Estimates for ideal, clean interfaces

formula  method  work of separation per unit area [J/m^2]
film of t-HfO2 (001) on B3 BeTe (100)  estimated r²SCAN+rVV10  1.13